These calculated values have been blurred a little, so none is exact.

For the Mg_Zn–V_Ga complex in monoclinic InGaZnO4 (#10, an ordered alloy) (remark: the host may rearrange around Mg_Zn–v_Ga(0); the host may rearrange around v_Ga(0); v_Ga can rearrange into a lower defect), approximate HSE06 gives the association energy for neutral defects (> 0 is attractive) as -0.02 eV.
The approximate r2SCAN upper bound on the migration barrier in the (0 0 1) plane for Mo migration by the interstitial mechanism in GeO2 (P42/mnm, rutile, charge +5, unpaired electrons: 1) (remark: r2SCAN's barrier changed by +0.49 eV from the smaller supercell to the larger, so it may not be converged in the cell's size) is about 2.56 eV.
The approximate r2SCAN with HSE06 band edges n-type barrier height for the HfSi2–Si(110) interface, with As segregation (remark: this method failed its lab check) is about 0.75 eV.
For B substituting for Ge or Si at the interface between Si0.5Ge0.5 and the Ge(001) substrate (1.55×10¹⁴ per cm²) (remark: the alloy is an ordered stand-in), the total energy with the impurity replacing Ge in the interior of Ge minus that with it at the main interface site at the approximate HSE06 level of theory is -0.05 eV.
In this work, the (2+/+) level relative to the valence band maximum for the W_In–V_Zn complex in monoclinic InGaZnO4 (#10, an ordered alloy) at the approximate PBE0 level is about 0.77 eV.
The approximate r2SCAN value of the Em in the (0 0 1) plane for diffusion of silicon-site gallium via silicon vacancies in 4H-SiC (q=-1, unpaired electrons: 2) is about 4.5 eV.
Note that the approximate r2SCAN+rVV10 with HSE06 band edges p-type barrier height for Pnma NiSi(011) on F-43m CdTe(100) (remark: this method failed a lab check: a barrier's change between two metals on one substrate) is about 0.9 eV.
The approximate PBE0 data give the (0/2-) level relative to the valence band maximum for the S_O–O_i complex in alpha-quartz SiO2 as 5.5 eV.
The approximate r2SCAN value of the 3D migration barrier for bromine interstitial migration in zinc-blende ZnSe (q=-1) is about 0.07 eV.
The entry for the Ca_Y–N_O complex in bixbyite Y2O3 records the approximate r2SCAN association energy for (Ca_Y-N_O) (q = +3) formed from Ca_Y (q = -1) + N_O (q = +4) (> 0 is attractive) as 1.36 eV.
The approximate r2SCAN (Ansatz, on a learned potential's structure, mesh ang: 32) number for the grain boundary segregation energy per defect of a Σ3(111) grain boundary in Cu with its roomy atom taken out and S for its tight atom, in a 3-fold cell is 0.14 eV.
The approximate r2SCAN+rVV10 with HSE06 band edges prediction for the conduction-band offset (PtTeSe minus HfSeS) of the 2D heterostructure PtTeSe/HfSeS is about 0.4 eV.
In approximate HSE06, the metastable (-/2-) level relative to the valence band maximum associated with Sb on Ge's site next to a vacancy of Ge in rutile GeO2 (P42/mnm) is 1.2 eV.
Within the approximate r2SCAN approximation, the interface segregation energy E_seg with respect to bulk Si for the Ge/Si(110) heterojunction with Bi on an interfacial Ge or Si site (1.59×10¹⁴ per cm²) takes the value about 0.02 eV.
The Gibbs free energy of grain boundary segregation obtained with approximate r2SCAN for the Ru(Hg) alloy at 600 K is -0.71 eV.
This section concerns a Σ19(331) boundary in copper with sulfur replacing the host atom at the spacious site, whose grain boundary segregation energy per defect in approximate r2SCAN is -0.81 eV.
In the case of the 2D heterostructure PdSe2/WSe2 (remark: this method failed a lab check: barrier for holes), the valence-band offset (WSe2 minus PdSe2) from approximate r2SCAN+rVV10 with HSE06 band edges is 0.9 eV.
